Machine-learning estimates, not calculations

{"formula": "hexagonal Re(101̄1)/monoclinic Ni₃Sn₄(001)", "xc": "surrogate r2SCAN+rVV10", "interfacial work of separation [J/m2]": 3.46}
{"formula": "tetragonal Ta₂B(001)/cubic SrTl(100)", "xc": "surrogate r2SCAN+rVV10", "interfacial work of separation [J/m2]": 2.55}
{"formula": "rutile IrO₂(110)/cubic LaSb(100)", "xc": "surrogate r2SCAN+rVV10", "interfacial work of separation [J/m2]": 2.73}
{"formula": "monoclinic NbSe₃(001)/tetragonal ZrSiSe(001)", "xc": "surrogate r2SCAN+rVV10", "interfacial work of separation [J/m2]": 0.31}
{"formula": "Fd-3m HfMo2(111) on R-3m PtTe(0001)", "xc": "surrogate r2SCAN+rVV10", "interfacial work of separation [J/m2]": 2.57}
{"formula": "Imma Zn2SnO4(100) [spinel (110)] on P-62m NaO(10-10)", "xc": "surrogate r2SCAN+rVV10", "interfacial work of separation [J/m2]": 1.67}
{"formula": "cubic LuPd(100)/tetragonal Ta₂Ni(110)", "xc": "surrogate r2SCAN+rVV10", "interfacial work of separation [J/m2]": 3.88}
{"formula": "cubic Ir(111)/bcc W(100)", "xc": "surrogate r2SCAN+rVV10", "interfacial work of separation [J/m2]": 6.19}